At the ML-HSE06+SOC level, the GaAs0.5Sb0.5/In0.9375Ga0.0625As0.4375P0.5625 interface on a (001) InAs substrate (remark: this method failed a lab check) shows a conduction band step from GaAs0.5Sb0.5 to In0.9375Ga0.0625As0.4375P0.5625 of -0.20 eV.

According to ML-HSEsol, copper tantalum gallium telluride (CuTa2GaTe4) (I-42m) has a predicted electronic band gap of 0.24 eV.

At the ML-r2SCAN level, the interface between AlTa and amorphous ZrO2, with 7 O/nm² at the interface (remark: a learned potential made the glass; this method failed a lab check) shows an effective workfunction Φ_eff of 3.74 eV.

At the ML-r2SCAN with hybrid band edges level, the amorphous Be0.5Si0.5O1.09N0.27/4H-SiC heterojunction (remark: a learned potential made the glass; this method failed a lab check) shows a conduction-edge offset (barrier for electrons) of 2.32 eV.

At the ML-HSE06 level, the (130) face of tin palladium fluoride (SnPdF6) (Cmce) (from the bulk band edges) shows an E_vac − E_VBM of 9.40 eV.

At the ML-r2SCAN+rVV10 level, W2SbTe3 (Pmn2_1) shows a ΔHf of 0.00 eV per atom.

According to ML-r2SCAN with HSE06 band edges, Ir2P on In2AsP(001) (remark: this method failed a lab check) has an n-type Schottky barrier height of -0.03 eV.

At the ML-r2SCAN level, C4H4N4O (P-1) shows a bulk modulus K of 14.9 GPa.

According to ML-r2SCAN, the (11-20) face of tantalum iron aluminum silicide (TaFe3Al6Si2) (P-3m1) has a surface formation energy of 1.63 J m-2.

According to ML-r2SCAN+U and HSE06, Mn6CoNi3O16 (P-1) has an electronic dielectric constant of 6.26.

At the ML-r2SCAN+rVV10 level, ordered In0.875Al0.125Sb (P2) (temperature: 300) shows a r2SCAN-BTE orientationally averaged lattice thermal conductivity at 300 K in the isotopically pure limit of 9.7 W m-1 K-1.

According to ML-r2SCAN, a single Rh ↔ Hf site swap in Hf-Rh compound Hf3Rh (P4/mmm) (charge: 0) has a formation energy of a pair of neighbouring anti-site defects of 1.87 eV.

According to ML-r2SCAN+rVV10, melt-quenched amorphous 39.8Al2O3-37.5HfO2-16.4Y2O3-6.2ZrO2 (mol%) (remark: a learned potential made the glass) has a Young modulus of 139 GPa.

According to ML-r2SCAN, calcium zinc gallium boride (CaZn2GaB) (I-4m2) has a G-modulus of 45.3 GPa.

At the ML-r2SCAN level, an Au5Sn/AlGaSb2 (110) Schottky contact shows an interfacial energy per unit area (γ_int) of 0.12 J m-2.

At the ML-HSE06 level, Ge8Te16Ir3Pd21 (P6/mmm) shows a predicted electronic band gap of 0.00 eV.